# Estimates from a network trained on simulations for real and hypothetical materials

TiGa₂SrO₆ (space group C2/c) by ML-r²SCAN+SOC -> valence spin splitting 0.00 meV
RaBPO₅ (space group P3₂21) by ML-r²SCAN+SOC -> valence spin splitting 0.56 meV
Na₂GeSeO₂ (space group Cmc2₁) by ML-r²SCAN+SOC -> valence spin splitting 0.76 meV
Sn₂Pd₂TaSc (space group Pmn2₁) by ML-r²SCAN+SOC -> valence spin splitting 1.19 meV